Machine-learning estimates, not calculations

Crystal & Functional & Work of interfacial separation [J/m²] \\
\hline
fcc Co(100) with a hexagonal TaSi2(0001) overlayer & ML-r²SCAN+rVV10 & 5.26 \\